Estimated by a model fitted to DFT

| crystal | symmetry | system | functional | binding energy with pair and constituents neutral [eV] |
|---|---|---|---|---|
| diamond-cubic Ge | Fd-3m | H interstitial beside Te at a Ge site | estimated HSE06 | 1.82 |